According to ML-r²SCAN, Al3Ca2O6 (I-43m) has a high-frequency dielectric constant ε∞ (r2SCAN) of 3.61.